Estimated by a model fitted to DFT

Calculations on a complex of indium incorporated on the carbon sublattice and interstitial chromium in 3C-SiC with ML-HSE06 hybrid DFT yield a binding energy Eb (isolated defects minus complex) for In_{C}[0] + Cr_{i}[+1] -> (In_{C}-Cr_{i})[+1] of 1.59 eV.
Calculations on a complex of iodine incorporated on the oxygen sublattice and interstitial copper in α-quartz SiO2 (P3221, #154) with ML-HSE06 hybrid DFT yield a binding energy Eb (isolated defects minus complex) for I_{O}[0] + Cu_{i}[−1] -> (I_{O}-Cu_{i})[−1] of 0.97 eV.